Estimates, from a fitted model

For each compound: ML-estimated highest phonon frequency [cm⁻¹]; ML-estimated linear expansion coefficient [10⁻⁶/K]; ML-estimated incompressibility [GPa]
BrCeSe | 201, 16.1, 46.3
CuTe1.8Sn0.2Br | 204, 15.2, 26.3
GeMoS6Te4Y4 | 412, 11.7, 54
Cu4O9Ta2 | 827, 7.4, 114
Zr5Ge3B | 438, 9.1, 140
InO4Sb | 804, 4.6, 194
ClNaO6Sr2 | 904, 25.5, 72
TbInS3 | 341, 12.2, 76
O3TmY | 631, 8.5, 155
ErNiSb2 | 209, 13.7, 87
Ba2CaO6Sb | 740, 9.9, 125
LuO3Zn | 657, 8.0, 163
MoO6RbSb | 970, 9.7, 76
Cd4S9Ta2 | 406, 12.0, 42.8
AsLa2 | 155, 12.4, 62
GeMgS3 | 433, 11.5, 48.0
SbSe | 199, 18.4, 39.8
KNdO2 | 429, 13.8, 76
BiSb | 117, 12.2, 37.0
Br8Ta3 | 280, 22.0, 21.5
Sr2GaTa0.8Sb0.2O6 | 836, 8.8, 166
KLi2Sb | 337, 28.2, 21.3
AgBrSb4 | 175, 18.6, 32.2
B2O6PtSr | 1219, 9.2, 116
CuMg2O6Os | 743, 8.6, 160
CrO4Zn | 950, 10.3, 77
PbSn0.6Ti0.4O3 | 707, 9.2, 109
Mn0.9Fe0.1CO3 | 1452, 12.2, 112
Sr2PrPO6 (Fm-3m) | 932, 10.1, 131
La0.999Eu0.001VO4 | 878, 5.9, 103
Ge3KNbO9 | 988, 6.1, 60
DyO3Pt | 654, 7.8, 202